Estimates, from a fitted model

# ML-estimated direct gap [eV]; ML-estimated Debye θ [K]
BaHoAgSe₃, 2.34 210
Sn₀.₉In₀.₁S, 1.29 220
O8H10Zn0.3Mg0.7K2N2 [C2/c], 5.33 330
La₁.₆Bi₀.₄S₃, 1.93 270
YbV₂O₄, 1.15 470
Si0.0247Zn0.0013Ge0.966N0.008, 0.84 350
MoRe₀.₀₁Se₁.₉₉, 1.45 250
potassium pentaselenide, 1.61 170
HfNF, 3.85 420
La₄N₂O₃, 2.02 310
Sb₃As₇O₁₈ [P1, #1], 4.41 250
Ag2BiF5, 4.40 190
Pd₀.₉₈In₀.₀₂S, 0.94 270
Rb₂RuS₂, 1.61 190
ScWN₃, 2.39 410
SrNdKSe₃, 3.19 220